Task: estimate the ML-r2SCAN result for Sr3Mn4ZnGa4IrRh2 in P4/mmm.
Answer: estimated band gap 0.0 eV

Q: What does ML-r²SCAN with HSE06 band edges give for Er at the Cu position in kesterite Cu2BeSnSe4 (in the growth that favours it most) (remark: further charges may be stable)?
A: The formation energy with Fermi level in mid gap is 2.6 eV.

Task: estimate the ML-r²SCAN+rVV10 with HSE06 band edges result for Fd-3m LuIr2(111) on R-3m RbSmS2(10-14) (remark: this method failed a lab check; 4f levels left out).
Answer: electron barrier 0.6 eV

Task: estimate the ML-r2SCAN result for amorphous Sb56Mg44 oxynitride with 7% N (remark: a learned potential made the glass).
Answer: formation energy -2.1 eV/atom

Task: estimate the ML-r2SCAN result for KLi2Be6B5O15 in C2, monoclinic (remark: without LO-TO splitting).
Answer: top optical phonon 1455 cm⁻¹

Q: What does ML-PBEsol give for the RhFeAl2 (111) surface in Fm-3m, cubic?
A: The work function is 4.4 eV.

Task: estimate the ML-HSE06 with spin–orbit coupling result for the interface of Si0.53125Ge0.34375Sn0.125 with In0.4375Ga0.5625P, (110) orientation, at the in-plane lattice constant of Ge (remark: this method failed a lab check).
Answer: electron barrier from the first layer into the second 0.4 eV

Q: What does ML-r²SCAN+rVV10 give for the (100) surface plane of indium antimonate (InSbO4) in I41md, tetragonal?
A: The surface energy is 1.3 J/m².

Q: What does ML-HSE06, on the structure from r²SCAN+U give for Li5MnSi3Ni3Sb2O18 in P-1, triclinic?
A: The electronic permittivity is 3.3.

Task: estimate the ML-r²SCAN+rVV10 result for 2L-VCo2Te2 (remark: this method failed a lab check).
Answer: work of separation 0.38 J/m²

Task: estimate the ML-HSE06 result for Ge incorporated on the B sublattice (Ge_B) in c-boron nitride (remark: further charges may be stable).
Answer: transition level above valence band (+1/0) 5.1 eV

Q: What does ML-r2SCAN give for NbSr/a-SiO2 (remark: a learned potential made the glass)?
A: The unrelaxed work of separation is 2.6 J/m².

Task: estimate the ML-r2SCAN result for Fe4GeSi in P-6m2, hexagonal.
Answer: energy of formation -0.1 eV per atom

Q: What does ML-r2SCAN give for GaMgY in P-62m, hexagonal?
A: The plasma frequency is 1.4 eV.

Q: What does ML-r2SCAN give for amorphous Sc51S35Y14 oxynitride with 21% N (remark: a learned potential made the glass)?
A: The estimated gap with tail states is 3.1 eV.

Task: estimate the ML-r²SCAN+rVV10 result for Bi2La2Ca2S in I4/mmm, tetragonal.
Answer: estimated band gap 0.0 eV